ML-r2SCAN+rVV10 with HSE06 band edges predicts that a La-for-Sr substitution (LaSr) in SrHgCd$_2$S$_4$ (No. 121) (optimal growth conditions for forming the defect) (remark: further charges may be stable) has a defect formation enthalpy with the Fermi energy at midgap of -0.07 eV. ML-r2SCAN+rVV10 with HSE06 band edges gives P on As's site in MgZnSi2As4 (Cc) (in the growth that favours it most) (remark: further charges may be stable) a defect formation enthalpy with the Fermi energy at midgap of 0.08 eV. ML-r2SCAN with HSE06 band edges predicts that a Se vacancy (VSe) in Cu$_3$PSe$_4$ (copper selenophosphate) (No. 4) (optimal growth conditions for forming the defect) (remark: further charges may be stable) has a defect formation enthalpy with the Fermi energy at midgap of 1.23 eV. ML-r2SCAN with HSE06 band edges predicts that a Bi vacancy (VBi) in Ba$_2$BiPO$_6$ (No. 12) (optimal growth conditions for forming the defect) (remark: further charges may be stable) has a defect formation enthalpy with the Fermi energy at midgap of -0.35 eV.